Q: What does ML-r²SCAN give for PdGa5 in contact with Si (111)?
A: The interface energy is 0.50 J/m².

Q: What does ML-r2SCAN+rVV10 give for amorphous Co49Bi34Zr9W8 oxide (remark: a learned potential made the glass)?
A: The density is 7.11 g/cm³.